Neither calculated nor measured, every value below is a machine-learned model's estimate of what the named method would find. Some random noise has been added.

With the ML-predicted r2SCAN functional, the dopant segregation energy (best interface site relative to the semiconductor interior, negative if the interface is preferred) for Pt2Sn3 (relaxed from COD 1522860) on Si(001) with substitutional Sb at the interface (remark: an idealized interface) works out to -0.9 eV.
For reference, the ML-predicted r2SCAN minimum segregation energy (interface minus semiconductor interior, at the most favourable site) for the C interstitial at the Si(001) face beneath a layer of PtGe (remark: an idealized interface) is -2.22 eV.
In the case of an interface holding B at a dose of 7.5e14 cm^-2 between Rh(111) and β-NaFeO2-type LiGaO2(010) (remark: not checked against measurements), the relaxed interfacial work of separation from ML-predicted r2SCAN is 2.8 J/m².
The value we adopt for the ML-predicted r2SCAN+rVV10 work of adhesion (energy per area to part the interface into relaxed surfaces, leaving the impurity where the energy is lower) of Au(001) in contact with rock salt-type NaCl(001) across an interface containing Cr at an areal density of 11.6 nm^-2 (remark: this method failed a lab check: a work of adhesion's change between two substrates) is 0.99 J/m2.
The table lists the ML-predicted r2SCAN+rVV10 relaxed separation work (lower of the values for leaving the impurity on the film or on the substrate) for the Cu(111)/Ta-ended Ta2N(0001) (ε-Fe2N structure) stack with 5.5 atoms/nm² of Mn between the layers (remark: this method has passed no lab check, and failed one on pairs that react) as about 3.53 J/m2.
ML-predicted HSE06 puts the binding energy for a defect pair in anatase TiO2 with the F_i defect next to the N_O substitutional defect (remark: all defects neutral) at 0.64 eV.
Next is TiAl(101) on YF3(010) (β-YF3 structure) with 0.62 ML of Ti trapped beneath the film (remark: this method failed a lab check: a work of adhesion's change between two substrates), where ML-predicted r2SCAN+rVV10 puts the relaxed separation energy per unit area at about 1.0 J/m2.
The predicted pair binding energy (neutral charge states, negative if unbound) for bulk 2H-MoS2 with Zr at a site normally held by Mo sitting right next to substitutional Si on the Mo site, using ML-predicted HSE06, is about 0.16 eV.
Density functional theory with ML-predicted r2SCAN+rVV10 puts the relaxed work of adhesion for W(110) on tungsten carbide-type TaN(10-10) with H at 3.6 atoms per nm² trapped beneath the film (remark: this method has passed no lab check, and failed one on pairs that react) at 2.68 J/m².
The predicted defect binding energy (pair and separate parts all uncharged, positive means bound) for the 1NN complex of the S_Si substitutional defect with interstitial Li in Si (Fd-3m), using ML-predicted HSE06, is about 0.1 eV.
